1. alumina–crystalline TaZr interface: ML-r2SCAN meta-GGA (remark: a learned potential made the glass; this method failed a lab check) effective work function 3.72 eV